Learned estimates of DFT results (not calculations):

amorphous Se₀.₄₂As₀.₃₅Sb₀.₂₃ by ML-r2SCAN+rVV10 (remark: a learned potential made the glass) → density 5.0 g/cm3
amorphous Al₀.₇₅Ta₀.₂₅O₁.₇₅ by ML-r2SCAN+rVV10 (remark: a learned potential made the glass) → density 4.9 g/cm3
amorphous La39Hf35Cr26 oxide by ML-r2SCAN+rVV10 (remark: a learned potential made the glass) → density 6.8 g/cm3
amorphous Sr₀.₇₇Ge₀.₁₃Ag₀.₁ by ML-r2SCAN+rVV10 (remark: a learned potential made the glass) → density 3.5 g/cm3
amorphous Zn₀.₄₆Sn₀.₂₉Ga₀.₁₃Hf₀.₁₂O₁.₄₈ by ML-r2SCAN+rVV10 (remark: a learned potential made the glass) → density 6.5 g/cm3
amorphous B₀.₆₃Si₀.₂₃Hf₀.₁₄O₁.₆₉ by ML-r2SCAN+rVV10 (remark: a learned potential made the glass) → density 3.0 g/cm3
amorphous In50Ge35Al15 oxide by ML-r2SCAN+rVV10 (remark: a learned potential made the glass) → density 5.6 g/cm3
amorphous hafnium silicon oxynitride (Si/(Hf+Si) = 0.42, N/(N+O) = 0.44) by ML-r2SCAN+rVV10 (remark: a learned potential made the glass) → density 7.2 g/cm3